Surrogate-model predictions

ML-HSE06 run on 4H-SiC (P63mc), Fe_i defect adjacent to substitutional Sb on the C site finished: binding energy associated with Sb_C(+1) + Fe_i(+2) → Sb_C–Fe_i(+3) = -0.69 eV
ML-predicted HSE06 run on C (Fd-3m), magnesium substituting for carbon next to a chlorine atom at an interstitial site finished: pair binding energy at total charge +1 = 4 eV
ML-predicted HSE06 run on zinc-blende GaAs, Mg on the Ga sublattice directly beside the Na_Ga substitutional defect finished: binding energy (positive if they attract) (Fermi level at the conduction band's bottom) = -0.6 eV
ML-estimated HSE06 run on wurtzite AlN, complex of Ag at an Al site and a Ge atom occupying an Al site finished: binding energy for E_F pinned at mid-gap = 1.11 eV
estimated HSE06 run on zinc-blende CdTe, C replacing a Te atom next to a Mn interstitial finished: binding energy with the Fermi level at the valence band's top = 0.98 eV
surrogate HSE06 run on monoclinic HfO2 (P21/c), Hf interstitial beside a V_O vacancy finished: binding energy (Fermi level at mid-gap) = -0.75 eV
estimated HSE06 run on zinc-blende AlAs (F-43m), O on As's site next to Sn on Al's site finished: association energy for O_As(-1) + Sn_Al(+1) → O_As–Sn_Al(0) = 1.33 eV
surrogate HSE06 run on β-Ga2O3, Mo_Ga-S_O pair finished: pair binding energy at total charge +5 = -1.44 eV
ML-estimated HSE06 run on quartz (SiO2) (P3221), nearest-neighbour configuration of an empty Si lattice site and Cu at an interstitial site finished: binding energy of the -2 complex = 5.61 eV
surrogate HSE06 run on monoclinic ZrO2, Ba on Zr's site next to Ca on Zr's site finished: energy gain upon Ba_Zr(+1) + Ca_Zr(0) → Ba_Zr–Ca_Zr(+1) = 1.45 eV
ML-predicted hybrid DFT (HSE06) run on GaN, Ga self-interstitial paired with vanadium at an interstitial site finished: binding energy (positive if they attract) (Ga_i(+1) + vanadium_i(+1) → Ga_i–vanadium_i(+2)) = 0.85 eV
ML-HSE06 run on hexagonal La2O3 (P-3m1), Br at a site normally held by O immediately neighbouring an interstitial O atom finished: defect-pair binding energy for Br_O(+1) + O_i(0) → Br_O–O_i(+1) = 0.22 eV
ML-predicted HSE06 run on wurtzite BeO, interstitial sodium beside interstitial cobalt finished: binding energy in the neutral charge state = 2.46 eV
ML-HSE06 run on zinc-blende SiGe (F-43m), single Sn atom replacing Ge directly beside Pd on the Si sublattice, an ordered alloy finished: pair binding energy for a Fermi level at the conduction band's bottom = 0.11 eV
ML-estimated HSE06 run on zinc-blende GaP, S atom occupying a P site next to an extra, interstitial K atom finished: equilibrium binding energy at the valence band's top = -0.41 eV
ML-HSE06 run on α-Al2O3, hafnium atom occupying an aluminum site paired with yttrium on the aluminum site finished: energy gain upon Hf_Al(+1) + Y_Al(+1) → Hf_Al–Y_Al(+2) = -0.1 eV
surrogate HSE06 run on 2H-WSe2, Hf on W's site next to Mo on W's site finished: binding energy at E_F = the valence band's top = -0.05 eV
surrogate HSE06 run on c-Si, Cr_i-Li_i complex finished: neutral-state association energy = 0.34 eV
surrogate HSE06 run on InGaZnO4 (P2/m), single Ga vacancy directly beside the Ti_Zn substitutional defect, an ordered alloy finished: reaction energy gain for Ti_Zn(+2) + v_Ga(-3) → Ti_Zn–v_Ga(-1) = 2.42 eV
ML-HSE06 run on tetragonal SrTiO3, C on Ti's site next to interstitial Cl finished: binding energy associated with C_Ti(0) + Cl_i(-1) → C_Ti–Cl_i(-1) = 0.87 eV
ML-predicted HSE06 run on bixbyite Sc2O3, complex of a Cd_Sc substitution and Zr substituting for Sc finished: binding energy of the complex formed via Cd_Sc(+1) + Zr_Sc(+1) → Cd_Sc–Zr_Sc(+2) = -0.13 eV
ML-estimated HSE06 run on rhombohedral LaAlO3 (R-3c), Zr_La-Cl_i pair finished: binding energy (Fermi level at the valence band's top) = 0.38 eV
ML-HSE06 run on wurtzite ZnO, Te in place of one O atom next to a Ni_i interstitial finished: binding energy with the Fermi level at mid-gap = 0.29 eV
ML-predicted HSE06 run on zircon, ZrSiO4, F on O's site next to Ta on Si's site finished: binding energy of the pair in charge state 0 = 1.58 eV
estimated HSE06 run on CaF2 (Fm-3m), As-on-Ca substitution in the first coordination shell of O substituting for F finished: binding energy (positive if they attract) (between neutral defects) = 3.52 eV
surrogate HSE06 run on anatase TiO2, Ta occupying one Ti site adjacent to Ag on the Ti sublattice finished: neutral binding energy = 2.68 eV
ML-estimated HSE06 run on rutile GeO2, F_O-La_Ge complex finished: binding energy (positive if they attract) (Fermi level at the valence band's top) = 0.41 eV
ML-HSE06 run on bulk 2H-WS2, one Re atom in place of a host W atom as a nearest neighbour of Fe at a site normally held by W finished: binding energy (positive if they attract) (between neutral defects) = 0.23 eV
ML-predicted HSE06 run on HfSiO4 (I41/amd), P on Si's site next to interstitial Cu finished: binding energy (positive if they attract) (P_Si(+1) + Cu_i(+2) → P_Si–Cu_i(+3)) = -0.75 eV
ML-estimated HSE06 run on rock-salt MgO, missing O atom beside a C atom occupying an O site finished: binding energy evaluated at the conduction band's bottom = 0.31 eV
surrogate HSE06 run on HfZrO4 (Pc), first-neighbour pair formed by a single K interstitial and substitutional Li on the Zr site, an ordered alloy finished: complex binding energy with E_F at mid-gap = 1.54 eV
ML-predicted HSE06 run on cubic Y2O3 (Ia-3), complex of Ga at an Y site and Te in place of one O atom finished: binding energy, neutral complex from neutral partners = 1.55 eV